Estimated by a model fitted to DFT

monoclinic ZrO2 (space group P21/c), F on O's site next to interstitial Na by ML-estimated HSE06 (remark: shallow levels aren't counted) → (2+/0) charge transition level above the VBM 4.81 eV
α-quartz SiO2 (space group P3221), B on Si's site next to a vacancy of Si by surrogate HSE06 (remark: shallow levels aren't counted) → (+/0) charge transition level above the VBM 0.7 eV
monoclinic HfO2 (space group P21/c), B on Hf's site next to Mg on Hf's site by surrogate HSE06 (remark: shallow levels aren't counted) → (0/-) charge transition level above the VBM 1.11 eV
4H-SiC (space group P6_3mc, No. 186), pair made of a silver atom occupying a silicon lattice site and a carbon-on-silicon antisite defect by estimated HSE06 (remark: shallow levels aren't counted) → (-/2-) charge transition level above the VBM 1.73 eV
AlN, pair made of a barium atom occupying an aluminum lattice site and a silicon atom occupying an aluminum lattice site by ML-estimated HSE06 (remark: shallow levels aren't counted) → (+/0) charge transition level above the VBM 1.21 eV
rhombohedral LaAlO3 (space group R-3c, No. 167), pair made of a sodium atom occupying an aluminum lattice site and a zinc atom occupying an aluminum lattice site by ML-predicted HSE06 (remark: shallow levels aren't counted) → (2-/3-) charge transition level above the VBM 1.27 eV
sinoite (Si2N2O), pair made of a magnesium atom occupying a silicon lattice site and a vacancy on the silicon sublattice by ML-HSE06 (remark: shallow levels aren't counted) → (+/0) charge transition level above the VBM 1.15 eV
diamond cubic Si (space group Fd-3m), Au on Si's site next to Sn on Si's site by ML-estimated HSE06 (remark: shallow levels aren't counted) → (0/-) charge transition level above the VBM 0.67 eV